Zn7MgO8 (space group P3m1, #156), aluminum atom occupying a zinc lattice site by ML-HSE06 (remark: further charges may be stable) -> transition level above valence band (+1/0) 2.80 eV
a-B–Zr–O–N (27.3 at.% B, 14 at.% Zr, 38.2 at.% O and 20.5 at.% N) by ML-r2SCAN (remark: a learned potential made the glass) -> static dielectric constant 11.4
Al3YO6 (space group R3), (02-21) surface by ML-r2SCAN+rVV10 -> surface energy 1.88 J/m²
Co3V–a-SiO2 interface by ML-r2SCAN (remark: a learned potential made the glass; this method failed a lab check) -> effective work function 4.22 eV
trigonal SnSe2(0001) grown on enargite-type Cu3PSe4(010) by ML-r2SCAN+rVV10 with HSE06 band edges -> valence offset (film less substrate) -0.70 eV
C15 MgCu2(100)/orthorhombic AlGaN2(100) [wurtzite (11-20)] stack by ML-r2SCAN+rVV10 with HSE06 band edges (remark: this method failed a lab check) -> electron barrier 2.15 eV
Ga3AlAs4 (space group P-43m, #215), silicon atom occupying an aluminum lattice site, at the chemical potential limit most favorable to the defect by ML-r2SCAN+rVV10 with HSE06 band edges (remark: further charges may be stable) -> formation energy with Fermi level in mid gap 0.37 eV
WCaBa2O6 (space group Fm-3m, #225), potassium atom occupying a barium lattice site, at the chemical potential limit most favorable to the defect by ML-r2SCAN with HSE06 band edges (remark: further charges may be stable) -> formation energy with Fermi level in mid gap -0.14 eV
Ir5Sc6Hg6BeAs4Al (space group P1, #1) by ML-r2SCAN -> shear modulus 39.1 GPa
Cu2SiS3 (space group Imm2, #44), hydrogen interstitial by an ML model of the study of a defect (r2SCAN, against HSE06's band edges) (remark: further charges may be stable) -> defect's formation energy in mid-gap, under the growth that favours it 1.75 eV
a-Si–Al–O–N (32.3 at.% Si, 7.6 at.% Al, 28.2 at.% O and 31.9 at.% N) by ML-r2SCAN with HSE06's shift (remark: a learned potential made the glass; this method failed a lab check) -> predicted Tauc gap 5.16 eV
Au(111) on Y2Si2O7(110) (thortveitite structure) by ML-r2SCAN+rVV10 with HSE06 band edges -> electron barrier 3.41 eV